# Learned estimates of DFT results for possibly hypothetical materials (not calculations)

ML-r2SCAN meta-GGA predicts that Ca2BeN2 (C2/m, no. 12) has an enthalpy of formation of -1.10 eV atom⁻¹.